Neural-network predictions for known or invented materials:

ML-r2SCAN+rVV10 predicts that Pm-3m ScAl3(100) on Pm-3m RuAl(110), fit 3 (remark: this method failed a lab check) has a work of separation of 4.11 J/m².
ML-r2SCAN+rVV10 with HSE06 band edges predicts that In (101)/monolayer PtTe2 (remark: this method failed a lab check) has an electron barrier of 0.60 eV.
ML-r2SCAN+U+rVV10 gives NH4MnBr3 (space group P1) an estimated band gap of 3.90 eV.
ML-HSE06 predicts that an Ag4HgP12(001) slab (space group P2_1) (from the bulk band edges) has an ionization energy of 5.20 eV.
ML-HSE06 gives FeV4Te8 (space group P6_3/mmc) an estimated band gap of 0.00 eV.
ML-r2SCAN+rVV10 gives Pm-3m CuAu3(100) on R-3 Mo3Te4(10-11), fit 2 (remark: this method failed a lab check) a work of separation of 1.30 J/m².
ML-r2SCAN gives the (100) surface of LaHfNbN3 (space group P21/m) a surface energy of 1.52 J/m2.
ML-r2SCAN+rVV10 with HSE06 band edges gives Ru (0001)/monolayer InSe (remark: this method failed a lab check) an electron barrier of 0.46 eV.